Approximate values: calculated results with some random noise added.

Density functional theory with approximate r²SCAN+rVV10 puts the ideal work of separation (unrelaxed) for monolayer GaSe on Ti3C2Cl2 at about 0.53 J/m2.
Within the approximate r²SCAN with HSE06 band edges approximation, the hole barrier height for the Cu/Ga2AsSb (110) interface (remark: this method failed a lab check: a barrier's change between two contacts on one III–V crystal; this method failed a lab check: a barrier's change between two nitrides or other such compounds on Si or Ge) takes the value about -0.13 eV.
Entry for Na as an interstitial at the interface of Si on Si0.75Ge0.25(001) (1.66×10¹⁴ per cm²) (remark: the alloy is an ordered stand-in): approximate r²SCAN dopant segregation energy (interface minus Si bulk) = about -0.11 eV.
Going by approximate HSE06, the Eb (positive = bound) for Fermi level at the conduction band minimum for the V_O-Al_La associate in A-type lanthanum oxide should be about 0.02 eV.
Within the approximate r²SCAN approximation, the migration barrier along [0 1 0] for Mn migration by the interstitial mechanism in Al2O3 (C2/m, θ-phase, charge +2, unpaired electrons: 5) takes the value 0.86 eV.
The approximate r²SCAN+rVV10 with HSE06 band edges data give the hole barrier from MgRh2O4 into ZrS3 for Fd-3m MgRh2O4(110) on P21/m ZrS3(001) as about 0.19 eV.
